Within ML-r2SCAN with hybrid band edges, a-Pr₀.₅Si₀.₅O₁.₀₇N₀.₄₆ on top of monolayer WSe₂ (remark: a learned potential made the glass; this method failed a lab check; 4f levels left out) is found to have a band offset CBM(Pr₀.₅Si₀.₅O₁.₀₇N₀.₄₆) − CBM(WSe₂) of 2.24 eV.
amorphous Sn0.7Ga0.3O0.99N0.11 on Si was studied in ML-r2SCAN with hybrid band edges (remark: a learned potential made the glass; this method failed a lab check), where its band offset CBM(Sn₀.₇Ga₀.₃O₀.₉₉N₀.₁₁) − CBM(Si) equals -0.39 eV.
a-Ge₀.₆Mg₀.₄O₁.₃₇N₀.₁₅ on top of monolayer WSe₂ was studied in ML-r2SCAN with hybrid band edges (remark: a learned potential made the glass; this method failed a lab check), where its band offset CBM(Ge₀.₆Mg₀.₄O₁.₃₇N₀.₁₅) − CBM(WSe₂) equals 0.50 eV.
Within ML-r2SCAN with hybrid band edges, a-Y₀.₅La₀.₅O₁.₂₉N₀.₁₄ on top of GaN (remark: a learned potential made the glass; this method failed a lab check) is found to have a band offset CBM(Y₀.₅La₀.₅O₁.₂₉N₀.₁₄) − CBM(GaN) of 1.26 eV.
a-Y₀.₉Be₀.₁O₁.₄₅ on top of Si was studied in ML-r2SCAN with hybrid band edges (remark: a learned potential made the glass; this method failed a lab check), where its band offset CBM(Y₀.₉Be₀.₁O₁.₄₅) − CBM(Si) equals 1.75 eV.
a-Be₀.₅Ta₀.₅O₁.₀₇N₀.₄₆ on top of 4H-SiC was studied in ML-r2SCAN with hybrid band edges (remark: a learned potential made the glass; this method failed a lab check), where its band offset CBM(Be₀.₅Ta₀.₅O₁.₀₇N₀.₄₆) − CBM(4H-SiC) equals -0.07 eV.
Within ML-r2SCAN with hybrid band edges, amorphous Nb0.9Hf0.1O2.45 on Ge7Sn (remark: a learned potential made the glass; this method failed a lab check) is found to have a band offset CBM(Nb₀.₉Hf₀.₁O₂.₄₅) − CBM(Ge₇Sn) of 1.44 eV.
Within ML-r2SCAN with hybrid band edges, a-Al₀.₇Mg₀.₃O₀.₉₈N₀.₂₅ on top of monolayer WSe₂ (remark: a learned potential made the glass; this method failed a lab check) is found to have a band offset CBM(Al₀.₇Mg₀.₃O₀.₉₈N₀.₂₅) − CBM(WSe₂) of 1.74 eV.
Within ML-r2SCAN with hybrid band edges, a-Si₀.₉Mg₀.₁O₁.₁₆N₀.₅ on top of monolayer WSe₂ (remark: a learned potential made the glass; this method failed a lab check) is found to have a band offset CBM(Si₀.₉Mg₀.₁O₁.₁₆N₀.₅) − CBM(WSe₂) of 1.89 eV.
amorphous Sn0.9Zr0.1O2 on 4H-SiC was studied in ML-r2SCAN with hybrid band edges (remark: a learned potential made the glass; this method failed a lab check), where its band offset CBM(Sn₀.₉Zr₀.₁O₂) − CBM(4H-SiC) equals -1.83 eV.
Within ML-r2SCAN with hybrid band edges, a-ScSmO₃ on top of 4H-SiC (remark: a learned potential made the glass; this method failed a lab check; 4f levels left out) is found to have a band offset CBM(ScSmO₃) − CBM(4H-SiC) of 0.18 eV.
Within ML-r2SCAN with hybrid band edges, a-Mg₀.₉Ti₀.₁O₁.₁ on top of Ge (remark: a learned potential made the glass; this method failed a lab check) is found to have a band offset CBM(Mg₀.₉Ti₀.₁O₁.₁) − CBM(Ge) of 2.55 eV.
a-Ta₀.₆Al₀.₄O₁.₈N₀.₂ on top of InGaP₂ was studied in ML-r2SCAN with hybrid band edges (remark: a learned potential made the glass; this method failed a lab check), where its band offset CBM(Ta₀.₆Al₀.₄O₁.₈N₀.₂) − CBM(InGaP₂) equals 1.39 eV.
Within ML-r2SCAN with hybrid band edges, a-Y₀.₆Ge₀.₄O₁.₇ on top of 4H-SiC (remark: a learned potential made the glass; this method failed a lab check) is found to have a band offset CBM(Y₀.₆Ge₀.₄O₁.₇) − CBM(4H-SiC) of 0.25 eV.
Within ML-r2SCAN with hybrid band edges, a-Ga₂O₃ on top of 3C-SiC (remark: a learned potential made the glass; this method failed a lab check) is found to have a band offset CBM(Ga₂O₃) − CBM(3C-SiC) of -0.21 eV.
Within ML-r2SCAN with hybrid band edges, a-P₀.₇Sc₀.₃O₂.₂ on top of GaAs (remark: a learned potential made the glass; this method failed a lab check) is found to have a band offset CBM(P₀.₇Sc₀.₃O₂.₂) − CBM(GaAs) of 3.76 eV.